Neural-network predictions for possibly hypothetical materials

| formula | symmetry | case | theory | result |
|---|---|---|---|---|
| ZrCo2As2(10-10) | P6222 | - | ML-RPBE | DFT-RPBE adsorption energy E_ads of H -0.7 eV |
| Au2GeC(0001) | P63/mmc | - | an ML model of the study of adsorption in HSE06+D4 (starting from r2SCAN's structures) | E_ads(Cl) from HSE06+D4 -0.5 eV |
| Zr5TiN5 | C2/m | (010) surface | ML-RPBE | ΔE_CO* (RPBE) -2.9 eV |
| Ca5GaGe2(321) | I4/mcm | - | an ML model of the study of adsorption in HSE06+D4 (starting from r2SCAN's structures) | E_ads(H) from HSE06+D4 -0.9 eV |
| HfTa3Si4(10-1) | Pm | - | ML-RPBE | ΔE_OH* (RPBE) -1.2 eV |
| Hf6MnGe(221) | Pm-3 | - | ML-r2SCAN | adsorption energy E_ads of H at the r2SCAN level -1.2 eV |
| RbCr8C4Se8(0001) | P3m1 | - | ML-RPBE | DFT-RPBE adsorption energy E_ads of N 2.3 eV |
| ZrTiZn3Ga2Ge(112) | Pmm2 | - | ML-RPBE | DFT-RPBE adsorption energy E_ads of H -0.4 eV |
| CaCoGa(401) | C2/m | - | an ML model of the study of adsorption in HSE06+D4 (starting from r2SCAN's structures) | E_ads(C) from HSE06+D4 2.4 eV |
| MnMg(001) | P4/nmm | - | ML-r2SCAN | adsorption energy E_ads of C at the r2SCAN level 2.8 eV |
| SrMg11Au(11-1) | C2/m | - | an ML model of the study of adsorption in HSE06 (starting from r2SCAN+rVV10's structures) | adsorption energy E_ads of S at the HSE06 level -2.3 eV |
| Fe3TiSi | P213 | (111) surface | ML-r2SCAN | adsorption energy E_ads of O at the r2SCAN level -2.2 eV |
| PrCoGaH2(21-30) | P63/mmc | - | ML-RPBE | ΔE_CO* (RPBE) -1.3 eV |
| Pd2PtCu2Au2(10-1) | C2/m | - | ML-RPBE | DFT-RPBE adsorption energy E_ads of C 2.7 eV |
| CuGaOS(100) | P21/c | - | an ML model of the study of adsorption in HSE06+D4 (starting from r2SCAN's structures) | ΔE_ads(CO) at the HSE06-D4 level -0.6 eV |
| Y3Ti3ReIrN2(010) | Fmmm | - | ML-RPBE | DFT-RPBE adsorption energy E_ads of H -0.9 eV |
| Sc5NiTe2(211) | Pbam | - | ML-RPBE | DFT-RPBE adsorption energy E_ads of H -1.0 eV |
| Ru7PuO16(010) | Immm | - | ML-RPBE | DFT-RPBE adsorption energy E_ads of Cl -0.3 eV |
| Y2Te3 | R-3 | (0001) surface | an ML model of the study of adsorption in HSE06+D4 (starting from r2SCAN's structures) | ΔE_ads(CO) at the HSE06-D4 level -0.7 eV |
| ordered NiTe0.125S0.875(110) | F-43m | - | ML-RPBE | DFT-RPBE adsorption energy E_ads of H 0.0 eV |
| TlNb3O9 | P21/m | (10-1) surface | an ML model of the study of adsorption in HSE06 (starting from r2SCAN+rVV10's structures) | CO adsorption energy (HSE06) -0.5 eV |
| SrLaPd4(102) | Pmmm | - | an ML model of the study of adsorption in HSE06+D4 (starting from r2SCAN's structures) | E_ads(H) from HSE06+D4 -0.8 eV |
| YMn6Si2(112) | P4/mmm | - | ML-r2SCAN | adsorption energy E_ads of H at the r2SCAN level -0.8 eV |
| TiCoGe(21-31) | P-62m | - | an ML model of the study of adsorption in HSE06 (starting from r2SCAN+rVV10's structures) | adsorption energy E_ads of Cl at the HSE06 level -2.2 eV |